Machine-learning estimates for materials that may not exist.

Sr$_{4}$ON [#10]; ML-r2SCAN; least unscreened plasma energy over polarisations: 1.30 eV
Y$_{2}$Pt$_{3}$Ga [#25]; ML-r2SCAN; least unscreened plasma energy over polarisations: 3.69 eV
CoNiMg$_{2}$ [#139]; ML-r2SCAN; least unscreened plasma energy over polarisations: 3.43 eV
CuSi [#10]; ML-r2SCAN; least unscreened plasma energy over polarisations: 3.91 eV
MgZr$_{3}$InFe$_{2}$Pt$_{4}$ [#8]; ML-r2SCAN; least unscreened plasma energy over polarisations: 1.85 eV
La$_{6}$MgZn [#123]; ML-r2SCAN; least unscreened plasma energy over polarisations: 3.20 eV
Y$_{9}$Be$_{2}$IrRu$_{6}$Pt$_{12}$ [#12]; ML-r2SCAN; least unscreened plasma energy over polarisations: 2.17 eV
Zn$_{5}$PtSn$_{2}$ [#55]; ML-r2SCAN; least unscreened plasma energy over polarisations: 5.95 eV
Ag$_{2}$Au$_{8}$Ga [#12]; ML-r2SCAN; least unscreened plasma energy over polarisations: 6.51 eV
Ta$_{3}$Fe$_{2}$NiPt$_{4}$N$_{7}$ [#47]; ML-r2SCAN; least unscreened plasma energy over polarisations: 1.30 eV
Mn$_{2}$CoRhAs$_{2}$ [#6]; ML-r2SCAN; least unscreened plasma energy over polarisations: 2.14 eV
SrPd$_{4}$Ga$_{8}$ [#139]; ML-r2SCAN; least unscreened plasma energy over polarisations: 4.20 eV